Estimated by a model fitted to DFT

According to ML-HSE06, the nearest-neighbour configuration of Ta at a site normally held by Zn and Cl occupying one O site in wurtzite ZnO (remark: shallow levels aren't counted) has a +3/+2 ionization level above the VBM of 1.64 eV.
At the ML-HSE06 level, a nearest-neighbor pair of an extra, interstitial potassium atom and interstitial chromium in α-quartz SiO2 (remark: shallow levels aren't counted) shows a ε(+3/+2) above the valence band maximum of 1.78 eV.
At the ML-estimated HSE06 level, a nearest-neighbor pair of a missing silicon atom and zinc at a carbon site in 4H-SiC (remark: shallow levels aren't counted) shows a position of the +2/+1 level above the VBM of 0.1 eV.
At the estimated HSE06 level, As substituting for O in the first coordination shell of Lu at a site normally held by Hf in ferroelectric orthorhombic HfO2 (remark: shallow levels aren't counted) shows a transition level above valence band (+6/+4) of 1.16 eV.
At the ML-HSE06 level, Re on Sn's site next to interstitial Sn in rutile SnO2 (remark: shallow levels aren't counted) shows a transition level above valence band (+7/+6) of 0.72 eV.
According to ML-HSE06, Si on the Zr sublattice as a nearest neighbour of Mg at a site normally held by Hf in HfZrO4 [Pc] (an ordered alloy) (remark: shallow levels aren't counted) has a transition level above valence band (0/-2) of 1.46 eV.
According to ML-HSE06, the nearest-neighbour pair of a single Sn atom replacing Al and Zn occupying one Al site in α-Al2O3 (remark: shallow levels aren't counted) has a transition level above valence band (+2/+1) of 0.15 eV.
At the ML-HSE06 level, the 1NN complex of one Na atom in place of a host Ga atom with the As_N substitutional defect in wurtzite GaN [P63mc] (remark: shallow levels aren't counted) shows a -1/-2 ionization level above the VBM of 2.03 eV.